# A fitted model's guesses (not first-principles results)

Calculations on K4TiSe5S (#14) with ML-DFT-r2SCAN yield a Young's modulus of 23 GPa.